Surrogate-model predictions

ML-predicted HSE gives a vacancy of O next to interstitial Hf in monoclinic HfO2 in P21/c a complex binding energy (energy cost of separating the pair) for E_F = E_v + E_g/2 of -0.75 eV.

surrogate HSE predicts that a vacancy of Al next to interstitial O in α-Al2O3 in R-3c has a complex binding energy (energy cost of separating the pair) for V_Al[1−] + Oᵢ[0] → (V_Al–Oᵢ)[1−] of 2.64 eV.

ML-HSE gives a pair made of the Si self-interstitial and an interstitial vanadium atom in 4H-SiC a complex binding energy (energy cost of separating the pair) for Siᵢ[1+] + vanadiumᵢ[1+] → (Siᵢ–vanadiumᵢ)[2+] of 1.72 eV.

surrogate HSE predicts that the F–Y complex (F_N–Y_Ga) in wurtzite GaN has a complex binding energy (energy cost of separating the pair) for F_N[2+] + Y_Ga[0] → (F_N–Y_Ga)[2+] of 0.51 eV.